# Approximate values from a learned model for known or invented materials (not calculations)

ML-r2SCAN+rVV10 shifted to the HSE06 gap run on ordered Hg0.25Cd0.75Cl2 (R-3m, No. 166) finished: Abbe number = 32.1